Surrogate-model predictions

crystal	functional	remark	work of separation W_sep [J/m2]
P213 PdGa(110) on Fm-3m Pd(111)	ML-estimated r2SCAN+rVV10	-	3.9
ScAl3 (100) on PbBr2 (001)	ML-estimated r2SCAN+rVV10	this method failed a lab check: work of separation	0.7
IrGe4 (10-11) on ScAl3 (110)	ML-estimated r2SCAN+rVV10	-	2.3
Fm-3m KCl(100) on Pm-3m Ca3BiN(100)	ML-estimated r2SCAN+rVV10	-	0.4